Zn (0001) on a Ti2N (110) substrate
functional: ML-r2SCAN+rVV10
remark: this method failed a lab check
contact angle: 0 degrees